# Output of a DFT surrogate for known or invented materials

ML-r2SCAN+U gives a neutral vacancy on the O sublattice in Ba1 O3 Sr1 in C2/m, #12 (oxygen chemical potential at its upper limit) a formation energy of 1.0 eV.

ML-r²SCAN gives a neutral vacancy on the Sr sublattice in Be1 Ni3 O6 Sr2 in Fmmm, #69 (strontium chemical potential at its upper limit) a formation energy of 6.6 eV.

ML-r2SCAN+rVV10 predicts that a neutral Se vacancy in Mg2BeTeSe2 in P3m1 (Se-rich) has a formation energy of 4.5 eV.

ML-r²SCAN predicts that a neutral vacancy on the O sublattice in Mn1 O6 Sn1 Sr2 in Fm-3m, #225 (oxygen chemical potential at its upper limit) has a formation energy of 3.2 eV.

ML-r²SCAN predicts that a neutral vacancy on the N sublattice in B4 N1 Sc3 in R-3m, #166 (nitrogen chemical potential at its upper limit) has a formation energy of 4.5 eV.

ML-r²SCAN gives a neutral Ge vacancy in TiGe3O8 in P21/c (Ge-rich) a formation energy of 10.5 eV.

ML-r2SCAN+rVV10 predicts that a neutral vacancy on the Se sublattice in Cd1 Se4 Sn1 Tl2 in I-42m, #121 (selenium chemical potential at its upper limit) has a formation energy of 1.6 eV.

ML-r²SCAN predicts that a neutral vacancy on the O sublattice in CuBr2·4H2O in P2_1/c, #14 (oxygen chemical potential at its upper limit) has a formation energy of 2.9 eV.

ML-r2SCAN+rVV10 predicts that a neutral vacancy on the Br sublattice in B1 Br14 K1 Zr6 in Cmce, #64 (bromine chemical potential at its upper limit) has a formation energy of 3.7 eV.

ML-r²SCAN gives a neutral vacancy on the Se sublattice in Se3 Si2 in P-31m, #162 (selenium chemical potential at its upper limit) a formation energy of 2.1 eV.

ML-HSE06 gives a neutral vacancy on the O sublattice in Mg1 Na2 O4 Pb1 in Pc, #7 (oxygen chemical potential at its upper limit) a formation energy of 2.1 eV.

ML-r²SCAN predicts that a neutral vacancy on the Pb sublattice in In2 Pb2 S5 in Cmcm, #63 (lead chemical potential at its upper limit) has a formation energy of 2.7 eV.

ML-HSE06 gives a neutral vacancy on the O sublattice in O9 Si3 Tl2 Zr1 in P6_3/m, #176 (oxygen chemical potential at its upper limit) a formation energy of 5.6 eV.

ML-r2SCAN+rVV10 predicts that a neutral vacancy on the Sr sublattice in As4 Sr3 in Fdd2, #43 (strontium chemical potential at its upper limit) has a formation energy of 4.7 eV.

ML-r2SCAN+rVV10 gives a neutral vacancy on the Ga sublattice in Cu3 Ga3 S2 Te4 in C2, #5 (gallium chemical potential at its upper limit) a formation energy of 2.1 eV.

ML-r²SCAN predicts that a neutral F vacancy in NaBiF4 in I41/a (F-rich) has a formation energy of 5.2 eV.